Estimates for ideal, clean interfaces

According to ML-r2SCAN+rVV10, a thallium(III) fluoride (010)/RbO(011) stack has a work of separation of 1.3 J/m². At the ML-r2SCAN+rVV10 level, P63/mmc Ta4AlC3(0001) on Pm-3n V3Ge(100) shows a work of separation of 4.5 J/m². According to ML-r2SCAN+rVV10, lead(111)/thorium dioxide (111) (remark: this method failed a lab check: a work of adhesion's change between two substrates) has a work of separation of 0.4 J/m². At the ML-r2SCAN+rVV10 level, P63/mmc RhTe(10-10) on Im-3m Fe(100) shows a work of separation of 2.04 J/m². According to ML-r2SCAN+rVV10, an aluminum arsenide (111)A/CaZn₂P₂(0001) stack has a work of separation of 1.3 J/m². According to ML-r2SCAN+rVV10, a tetragonal yttrium disilicide (001)/Cu₃Au(100) stack has a work of separation of 3.17 J/m². At the ML-r2SCAN+rVV10 level, a NbIr(101)/YAg(100) stack shows a work of separation of 3.57 J/m². At the ML-r2SCAN+rVV10 level, Rh(111) on ZnF2(110) (rutile structure) (remark: this method failed a lab check: a work of adhesion's change between two substrates) shows a work of separation of 0.77 J/m². According to ML-r2SCAN+rVV10, a boron(011̄2)/sodium telluride (110) stack has a work of separation of 0.85 J/m². According to ML-r2SCAN+rVV10, a boron arsenide (110)/AgCd₂GaS₄(100) stack has a work of separation of 0.7 J/m². At the ML-r2SCAN+rVV10 level, Fm-3m Pd(100) on F-43m NiMnSb(110) shows a work of separation of 3.61 J/m². According to ML-r2SCAN+rVV10, Fm-3m LiCl(100) on Fm-3m KF(100) has a work of separation of 0.34 J/m².